Surrogate-model predictions

{"compound": "Nb3B4(001) [Immm]/Pd3S(111) [Cmcm] interface", "method": "surrogate r²SCAN+rVV10", "ideal work of separation [J m⁻²]": 4.6}
{"compound": "IrO2(110) [P4_2/mnm]/Zr5Te4(110) [I4/m] interface", "method": "surrogate r²SCAN+rVV10", "ideal work of separation [J m⁻²]": 2.58}
{"compound": "KDyS2(0001) [R-3m]/InP(111)B [F-43m] interface", "method": "surrogate r²SCAN+rVV10", "ideal work of separation [J m⁻²]": 0.56}
{"compound": "Fm-3m NaCl(100) on Fm-3m SrS(100)", "method": "surrogate r²SCAN+rVV10", "ideal work of separation [J m⁻²]": 0.31}
{"compound": "ZrN(100) [Fm-3m]/Nb5N6(10-10) [P6_3/mcm] interface", "method": "surrogate r²SCAN+rVV10", "ideal work of separation [J m⁻²]": 2.66}
{"compound": "HfRu(100) [Pm-3m]/LaSe(100) [Fm-3m] interface", "method": "surrogate r²SCAN+rVV10", "ideal work of separation [J m⁻²]": 2.65}
{"compound": "TlErS2(0001) [R-3m]/BaCu2S2(101) [Pnma] interface", "method": "surrogate r²SCAN+rVV10", "ideal work of separation [J m⁻²]": 0.59}
{"compound": "FeP2(101) [Pnnm]/Si(100) [Fd-3m] interface", "method": "surrogate r²SCAN+rVV10", "ideal work of separation [J m⁻²]": 2.43}
{"compound": "Ge4As2Te7(0001) [R-3m]/CsICl2(11-20) [R-3m] interface", "method": "surrogate r²SCAN+rVV10", "ideal work of separation [J m⁻²]": 0.23}
{"compound": "Ba2ZrO4(001) [I4/mmm]/Ba2PbO4(001) [I4/mmm] interface", "method": "surrogate r²SCAN+rVV10", "ideal work of separation [J m⁻²]": 1.58}
{"compound": "Hf(10-11) [P6_3/mmc]/Hf3Si2(110) [P4/mbm] interface", "method": "surrogate r²SCAN+rVV10", "ideal work of separation [J m⁻²]": 4.63}
{"compound": "TaSi2(0001) [P6_422]/LaGa2(0001) [P6/mmm] interface", "method": "surrogate r²SCAN+rVV10", "ideal work of separation [J m⁻²]": 2.76}
{"compound": "Ba2NF(10-14) [R-3m]/BN(100) [F-43m] interface", "method": "surrogate r²SCAN+rVV10", "ideal work of separation [J m⁻²]": 2.27}
{"compound": "LaPt2(111) [Fd-3m]/CaMg2Sb2(0001) [P-3m1] interface", "method": "surrogate r²SCAN+rVV10", "remark": "this method failed a lab check: work of separation", "ideal work of separation [J m⁻²]": 1.61}
{"compound": "MnPt(001) [P4/mmm]/MgCN2(01-12) [R-3m] interface", "method": "surrogate r²SCAN+rVV10", "remark": "this method failed a lab check: work of separation", "ideal work of separation [J m⁻²]": 0.77}
{"compound": "P-3m1 PtSe2(0001) on I4/mmm TiH2(101)", "method": "surrogate r²SCAN+rVV10", "ideal work of separation [J m⁻²]": 0.84}
{"compound": "NdHg(110) [Pm-3m]/CaCN2(11-20) [R-3m] interface", "method": "surrogate r²SCAN+rVV10", "remark": "this method failed a lab check: work of separation", "ideal work of separation [J m⁻²]": 0.94}
{"compound": "La2Zr2O7(110) [Fd-3m]/AlSb(110) [F-43m] interface", "method": "surrogate r²SCAN+rVV10", "ideal work of separation [J m⁻²]": 0.71}
{"compound": "ZrSi2(010) [Cmcm]/WC(11-20) [P-6m2] interface", "method": "surrogate r²SCAN+rVV10", "ideal work of separation [J m⁻²]": 4.52}
{"compound": "HfN(100) [Fm-3m]/NbP(001) [I4_1md] interface", "method": "surrogate r²SCAN+rVV10", "ideal work of separation [J m⁻²]": 5.25}
{"compound": "R-3m Ti5Al2C3(0001) on Fm-3m Pt(100)", "method": "surrogate r²SCAN+rVV10", "ideal work of separation [J m⁻²]": 6.27}
{"compound": "I41md NbAs(001) on P-3m1 HfTe2(0001)", "method": "surrogate r²SCAN+rVV10", "ideal work of separation [J m⁻²]": 1.88}
{"compound": "TiAl(110) [P4/mmm]/PtGe(001) [Pnma] interface", "method": "surrogate r²SCAN+rVV10", "ideal work of separation [J m⁻²]": 3.02}
{"compound": "NbP(001) [I4_1md]/GeTe(110) [Fm-3m] interface", "method": "surrogate r²SCAN+rVV10", "remark": "this method failed a lab check: work of separation", "ideal work of separation [J m⁻²]": 2.7}
{"compound": "Tl2PtCl6(110) [Fm-3m]/SiO2(01-11) [P3_221] interface", "method": "surrogate r²SCAN+rVV10", "ideal work of separation [J m⁻²]": 0.35}
{"compound": "CuZn(110)/lithiophosphate-structured Li3PO4(010)", "method": "surrogate r²SCAN+rVV10", "remark": "this method failed a lab check: a work of adhesion's change between two substrates", "ideal work of separation [J m⁻²]": 0.58}
{"compound": "I4/mmm SrGa4(112) on P4/mmm Sr2Nb5O9(001)", "method": "surrogate r²SCAN+rVV10", "ideal work of separation [J m⁻²]": 0.87}
{"compound": "Ni(001)/molybdenum disilicide-structured WSi2(101)", "method": "surrogate r²SCAN+rVV10", "remark": "this method has passed no lab check, and failed one on pairs that react", "ideal work of separation [J m⁻²]": 4.45}
{"compound": "PaIr3(100) [Pm-3m]/LaCu2(10-10) [P6/mmm] interface", "method": "surrogate r²SCAN+rVV10", "ideal work of separation [J m⁻²]": 4.26}
{"compound": "CsCl(100) [Pm-3m]/ZnSe(100) [F-43m] interface", "method": "surrogate r²SCAN+rVV10", "ideal work of separation [J m⁻²]": 1.03}
{"compound": "BaI2(001) [Pnma]/Pr2O2S(0001) [P-3m1] interface", "method": "surrogate r²SCAN+rVV10", "ideal work of separation [J m⁻²]": 0.39}
{"compound": "Mg2SiO4(100) [Pnma]/BeO(11-20) [P6_3mc] interface", "method": "surrogate r²SCAN+rVV10", "ideal work of separation [J m⁻²]": 0.93}